According to ML-DFT (r2SCAN), VAlAsS (Pmm2, no. 25) has a crystallographic density D_x of 4.2 g/cm3.